# Machine-learning estimates for real and hypothetical materials

Within ML-r²SCAN, crystalline Mo3NbN4 on amorphous HfO2 (remark: a learned potential made the glass; this method failed a lab check) is found to have an effective workfunction Φ_eff of 3.87 eV.

Within ML-RPBE, the (010) surface plane of intermetallic TiFe6Ga6 (Immm) is found to have a RPBE-calculated oxygen adsorption energy ΔE_O* of -0.68 eV.

Within ML-r²SCAN+rVV10, Pr4HfAsS2 (P2/m) (remark: 4f levels left out) is found to have an estimated band gap of 0.00 eV.

Within ML-r²SCAN with HSE06's shift, non-crystalline Ge15Se24Sn17Te44 (remark: a learned potential made the glass; this method failed a lab check) is found to have an estimated band gap energy by the Tauc method of 0.55 eV.

the junction between LaAl0.75Sc0.25O3 and Sr0.5Ca0.5ZrO3, pseudomorphic on KTa0.5Sb0.5O3(001) was studied in an ML model of a dielectric-dependent hybrid+SOC (remark: this method failed a lab check), where its VBO (LaAl0.75Sc0.25O3 − Sr0.5Ca0.5ZrO3) equals 0.55 eV.

Within ML-r²SCAN+rVV10, Ti12As4H24Cl6O9 (I-4m2) is found to have a conduction-band effective mass of 5.2 m_0.

Within ML-r²SCANh, HoTa3O9 (holmium tantalum oxide) (P21/m) (remark: without LO-TO splitting) is found to have a highest Γ-point phonon frequency of 939 1/cm.

Zr13V6CuSi15 (Pc) was studied in ML-r²SCAN, where its Drude plasma frequency equals 1.74 eV.

a-Mo19Ni81 was studied in ML-r²SCAN (remark: a learned potential made the glass; the modulus is about 15% above a fully relaxed glass's), where its modulus of elasticity equals 141 GPa.

Within ML-r²SCAN with HSE06's shift, amorphous Si46Zn38Zr16 oxide (remark: a learned potential made the glass; this method failed a lab check) is found to have an estimated band gap energy by the Tauc method of 5.15 eV.

rock salt-type HfN(110) with a Pb(001) overlayer was studied in ML-r²SCAN+rVV10 (remark: this method failed a lab check), where its work of separation equals 1.79 J m⁻².

Within ML-r²SCAN, K2SrZn3F12 (R-3m) is found to have an estimated band gap of 0.00 eV.

bilayer TaIrTe4 was studied in ML-r²SCAN+rVV10 (remark: this method failed a lab check), where its work of separation equals 0.353 J m⁻².

Within ML-r²SCAN+rVV10, α-In2Se3 monolayer (tetrahedral In down) in contact with PdBi2 is found to have an unrelaxed interfacial cleavage energy of 0.32 J m⁻².

Sr2NF (Fd-3m) was studied in ML-HSE, where its estimated band gap equals 2.28 eV.

Y2HfO5 (yttrium hafnium oxide) (P-1) was studied in ML-r²SCAN, where its rigidity modulus equals 70 GPa.

The (110) surface of ThZn12 (I4/mmm) was studied in ML-r²SCAN, where its γ_surf equals 1.22 J m⁻².

Within ML-r²SCANh, Y3AuO6 (P-1) (remark: without LO-TO splitting) is found to have a highest Γ-point phonon frequency of 658 1/cm.

Within ML-r²SCAN, Sr2Pt4SnSb3 (strontium platinum tin antimonide) (P-4m2) is found to have a bulk modulus of 99 GPa.

A silicon interstitial defect in HfO2 (hafnium oxide) (Pnma) was studied in an ML model of the study of a defect (r²SCAN, against HSE06's band edges, with one trapped carrier's self-interaction removed) (remark: further charges may be stable), where its energy of formation of the defect with the Fermi energy at the gap centre, in the growth limit that favours it equals 3.13 eV.

Within ML-r²SCAN, FeAl on GaN(000-1) is found to have an interface energy of 0.40 J m⁻².

nickel containing dissolved beryllium at 700 kelvin was studied in ML-r²SCAN, where its ΔG_seg at grain boundaries equals -0.38 eV.

Tb2V2O7 (terbium vanadium oxide) (Fd-3m) was studied in ML-r²SCAN+U (remark: 4f levels left out), where its estimated band gap equals 0.55 eV.

amorphous Hf72Fe17Ba11 oxide was studied in ML-r²SCAN with HSE06's shift (remark: a learned potential made the glass; this method failed a lab check), where its estimated band gap energy by the Tauc method equals 4.55 eV.